# Properties predicted by machine learning for known or invented materials (not first-principles results)

| Compound | Space group | Theory | Result |
|---|---|---|---|
| Bi₂S₆Sr₅Te₂ | P3̄m1, no. 164 | ML-r2SCAN+rVV10 | heat of formation -1.75 eV/atom |
| SbY₅Zn₂ | I4/mcm, no. 140 | ML-r2SCAN | room-temperature resistivity 129 uOhm cm |